Estimates, from a fitted model

Sample: Sr₀.₁₃Ca₀.₈₇CO₃. Known ML-estimated shear modulus: 33.8 GPa.

Sample: Ba2La3Rh4. Known ML-estimated shear modulus: 18.3 GPa.